Neither calculated nor measured, every value below is a machine-learned model's estimate of what the named method would find. Some random noise has been added.

Modelling P on Si's site next to interstitial Mn in diamond cubic Si (Fd-3m) with ML-HSE, one finds that the E_bind (positive means attraction) for neutral pair from neutral constituents is 0.92 eV.
Next is La on Ge's site next to Na on Si's site in zinc-blende SiGe (F-43m, an ordered alloy), where ML-HSE puts the E<sub>bind</sub> (positive if bound) for neutral pair from neutral constituents at 2.86 eV.
The ML-HSE number for the association energy for neutral defects (isolated defects minus complex) of a Sr substitutional complexed with interstitial Ru (Sr_Ge–Ru_i) in germanium (Ge) is 2.2 eV.
Question: For an interstitial vanadium atom adjacent to an interstitial fluorine atom in diamond cubic Si, what is the E<sub>bind</sub> for neutral pair from neutral constituents (energy cost of separating the pair) in ML-HSE? Answer: about 0.75 eV.
In this work, the binding energy (positive if they attract) (between neutral defects) for the Br–B complex (Br_Si–B_i) in diamond cubic silicon (Fd-3m) at the ML-HSE level is about 3.24 eV.
[ML-HSE] The pairing energy for neutral pair from neutral constituents (energy released on pairing) for the Ga–Li complex ($\mathrm{Ga_{Ge}}$–$\mathrm{Li_{i}}$) in diamond-cubic Ge is about 1.4 eV.
In the case of a Zrᵢ-Mn(Si) pair in Si-I, the binding energy (neutral defects, positive = bound) from ML-HSE is 2.3 eV.
Note on C on Ge's site next to Ga on Si's site in zinc-blende SiGe (F-43m, an ordered alloy): binding energy (positive if they attract) (between neutral defects) with ML-HSE is 0.7 eV.
As for the Ta-S pair (Ta(Si)–S(Ge)) in zinc blende Si0.5Ge0.5 (F-43m, cubic, alloy with ordered site occupancy), the pairing energy for neutral defects (energy released on pairing) with ML-HSE comes out at 1.3 eV.
When the Te2CV cluster in diamond-cubic Ge (Fd-3m) is treated with ML-HSE, the total binding energy (energy released on assembling the neutral cluster from isolated neutral defects) is about 5.0 eV.
Turning to a complex of one vacancy and one As and three Se on adjoining lattice sites in diamond-cubic Ge, the ML-HSE total binding energy (fully separated minus clustered, neutral charge states throughout) amounts to 8.0 eV.
